# Estimates from a network trained on simulations for real and hypothetical materials (not first-principles results)

When Mn16As2O27F15 (space group P1) is calculated with ML-r2SCAN+U, the effective hole mass is 7.2 mₑ.

We ran ML-r2SCAN on samarium calcium oxoborate (space group Cm, No. 8) and found that its effective hole mass is 3.07 mₑ.

When C₆H₁₄O (space group C2/m, No. 12) is calculated with ML-r2SCAN, the effective hole mass is 8.4 mₑ.

We ran ML-r2SCAN+rVV10 on C4H12N6O3 (space group P-1) and found that its effective hole mass is 8.6 mₑ.

When Rb2TaTeCl5 (space group I4mm) is calculated with ML-r2SCAN+rVV10, the effective hole mass is 1.26 mₑ.

When rubidium hexabromostannate (space group Fm3̄m, No. 225) is calculated with ML-r2SCAN+rVV10, the effective hole mass is 1.49 mₑ.

We ran ML-r2SCAN+U on Ca₂ZnTa₂O₈ (space group C2/c, No. 15) and found that its effective hole mass is 3.4 mₑ.

We ran ML-r2SCAN on NaYSe₂ (space group R3̄m, No. 166) and found that its effective hole mass is 0.81 mₑ.

When Ni(BF₄)₂ (space group C2/m, No. 12) is calculated with ML-r2SCAN+rVV10, the effective hole mass is 20.8 mₑ.

We ran ML-r2SCAN+rVV10 on C₁₅H₁₃F₂ClO₄ (space group P1̄, No. 2) and found that its effective hole mass is 11.8 mₑ.

When GaTi₆VO₁₆ (space group P3, No. 143) is calculated with ML-r2SCAN, the effective hole mass is 3.9 mₑ.

We ran ML-r2SCAN on K2NaInO3 (space group Cmme) and found that its effective hole mass is 4.4 mₑ.